{"formula": "GaSi2As", "sg": "No. 122", "xc": "ML-r2SCAN with spin–orbit coupling", "magnitude of the valence-band spin splitting [meV]": 0.0}
{"formula": "Sn5W8O22", "sg": "No. 176", "xc": "ML-r2SCAN with spin–orbit coupling", "magnitude of the valence-band spin splitting [meV]": 0.0}
{"formula": "K9Ag6Hg6Ir2F35", "sg": "No. 15", "xc": "ML-r2SCAN with spin–orbit coupling", "magnitude of the valence-band spin splitting [meV]": 0.0}
{"formula": "B10H11Cl2NO2", "sg": "No. 7", "xc": "ML-r2SCAN with spin–orbit coupling", "magnitude of the valence-band spin splitting [meV]": 0.0}
{"formula": "MoSi31", "sg": "No. 8", "xc": "ML-r2SCAN with spin–orbit coupling", "magnitude of the valence-band spin splitting [meV]": 0.1}
{"formula": "DyAgAs2Se6", "sg": "P-31c", "xc": "ML-r2SCAN with spin–orbit coupling", "magnitude of the valence-band spin splitting [meV]": 0.0}
{"formula": "CaLaMnN4", "sg": "No. 26", "xc": "ML-r2SCAN with spin–orbit coupling", "magnitude of the valence-band spin splitting [meV]": 1.2}
{"formula": "Na5H4F", "sg": "R-3m", "xc": "ML-r2SCAN with spin–orbit coupling", "magnitude of the valence-band spin splitting [meV]": 0.0}